Estimates, from a fitted model

For each compound: ML-estimated optical dielectric constant; ML-estimated static dielectric constant
Cs2Tb2Mo3O13 is 3.4 9.8
SnAs2Se6 is 10 22.8
F2Xe0.95Cr0.05 is 3.2 5.6
Rb0.9Cs0.1F is 2.0 6.5
I-42d Zn0.95Mg0.05SnP2 is 10 12.3
EuTaO4 is 4.4 18.4
Al5As4P is 7.9 10.1
Be3Ge2Cl14 is 2.8 3.94